Estimated by a model fitted to DFT

[ML-predicted DFT-HSE06] quartz (silica) [P3221, No. 154], complex formed by substitutional nitrogen on the oxygen site and a silicon vacancy: complex binding energy (neutral pair from neutral constituents, positive means attraction) = 3.3 eV
[estimated DFT-HSE06] beta-gallium(III) oxide [C2/m, No. 12], complex formed by substitutional boron on the gallium site and substitutional germanium on the gallium site: complex binding energy (Fermi level at the host's own trapped hole's level, positive means attraction) = -0.22 eV
[ML-estimated DFT-HSE06] InGaZnO4 [P2/m], Fe on Zn's site next to Li on Ga's site, an ordered alloy: complex binding energy (Fe_Zn[+1] + Li_Ga[0] ⇌ (Fe_Zn-Li_Ga)[+1], positive means attraction) = 0.41 eV
[surrogate DFT-HSE06] wurtzite aluminum nitride [P63mc, No. 186], complex formed by a nitrogen vacancy and the beryllium interstitial: complex binding energy (neutral pair from neutral constituents, positive means attraction) = 2.3 eV
[estimated DFT-HSE06] monoclinic ordered Hf0.5Zr0.5O2 [Pc, No. 7], complex formed by substitutional aluminum on the zirconium site and substitutional tungsten on the hafnium site, atomically ordered alloy: complex binding energy (Fermi energy at the conduction band edge, positive means attraction) = -0.3 eV
[ML-DFT-HSE06] 3C-SiC [F-43m], Mn on Si's site next to Ti on Si's site: complex binding energy (Mn_Si[0] + Ti_Si[0] ⇌ (Mn_Si-Ti_Si)[0], positive means attraction) = 0.19 eV
[ML-predicted DFT-HSE06] Si2N2O [Cmc21], P on Si's site next to interstitial Li: complex binding energy (neutral pair from neutral constituents, positive means attraction) = 3.75 eV
[ML-predicted DFT-HSE06] corundum (aluminum oxide), complex formed by substitutional boron on the aluminum site and substitutional magnesium on the aluminum site: complex binding energy (Fermi energy at the conduction band edge, positive means attraction) = -0.5 eV